Within ML-r²SCAN, Ca1 F1 Ni1 O4 P1 (P2₁) is found to have a bulk modulus of 104 GPa. As2 Co4 Ir6 Mo1 Ti29 (P3̄) was studied in ML-r²SCAN, where its bulk modulus equals 161 GPa. Mn3V15Mo6W4 (Cmmm) was studied in ML-r²SCAN, where its bulk modulus equals 197 GPa. H1 Na1 O8 P2 Zn2 (P1̄) was studied in ML-r²SCAN, where its bulk modulus equals 51.2 GPa. Ge1 Na2 P4 Zn3 (Cm) was studied in ML-r2SCAN+rVV10, where its bulk modulus equals 56 GPa. Within ML-r²SCAN, C1 Ca2 I3 Li1 N2 (Fd3̄m) is found to have a bulk modulus of 32.9 GPa. La2 Ni1 O6 Rh1 (C2/m) was studied in ML-r2SCAN+U, where its bulk modulus equals 172 GPa. Au1 Ba1 O3 Sr1 (C2/m) was studied in ML-r²SCAN, where its bulk modulus equals 93 GPa. Within ML-r2SCAN+rVV10, Au1 Mn1 Nb1 S4 (P3m1) is found to have a bulk modulus of 55 GPa. Within ML-r²SCAN, In1 Nb6 Ti1 (Pm3̄) is found to have a bulk modulus of 161 GPa. HfGeSeS (P63mc) was studied in ML-r²SCAN, where its bulk modulus equals 36.8 GPa. Ga3 Ge1 Ru8 Zr4 (R3̄m) was studied in ML-r²SCAN, where its bulk modulus equals 215 GPa.